MgSnSe<sub>2</sub> (#166) by ML-DFT-HSE06 -> predicted E<sub>gap</sub> with SO coupling 0.44 eV
Y2Au4SnGe3 (P-4m2) by ML-DFT-r2SCAN -> g(E<sub>F</sub>) 0.305 per eV per atom
MnGa9Fe2Co2Ru4 (Cmmm) by ML-DFT-r2SCAN -> ratio of bulk to shear moduli (K/G) 2.13
Zr6TiRh5 (Immm), neutral Rh vacancy by ML-DFT-r2SCAN -> change in net magnetic moment per vacancy 0.006 Bohr magnetons
Ba2YTlSe5 (Cmc21) by ML-r2SCAN+rVV10 and r2SCAN -> polaron binding energy for holes 41 meV
V<sub>4</sub>SiP<sub>2</sub>Ge (#187) by ML-DFT-r2SCAN -> second-order elastic constant C<sub>12</sub> 102 GPa
Mo<sub>3</sub>Nb<sub>4</sub>W (#123) by ML-DFT-r2SCAN -> product of resistivity and electron mean free path along the most favourable axis 6.58 ×10⁻¹⁶ Ω m²
LiY(AsO<sub>4</sub>)F (#12), (001) face by ML-DFT-r2SCAN -> predicted band gap at the surface 4.75 eV
Y<sub>3</sub>S<sub>5</sub> (#11) by ML-r2SCAN+rVV10 -> m*<sub>h</sub>,∥c 0.69 m_0
Th<sub>2</sub>Cu<sub>2</sub>Sn (#127) by ML-DFT-r2SCAN -> R at λ = 450 nm 55.7 %
F-43m CdTe(111)B on Pbcn CaNb2O6(100) by ML-r2SCAN+rVV10 -> interface dipole 2.85 eV
Mg2Si2As3P (C2), V on As's site by ML-r2SCAN, against HSE06's band edges -> distance of the deepest charge transition level from the closer band edge 0.62 eV
Ca2Pd3CuFe4 (P-4m2) by ML-DFT-r2SCAN -> absorptance averaged over the solar spectrum in the opaque limit 37.2 %
TaAuFeGa (#216) by ML-DFT-r2SCAN -> optical absorption per unit volume of a small spherical particle in water between 400 and 700 nm 11.7 μm²/μm³
CuN2F2 (C2/m) by ML-r2SCAN+rVV10 -> predicted lowest direct bandgap 1.78 eV
Zn<sub>2</sub>GaAl<sub>9</sub> (#123) by ML-DFT-r2SCAN -> elastic modulus 92 GPa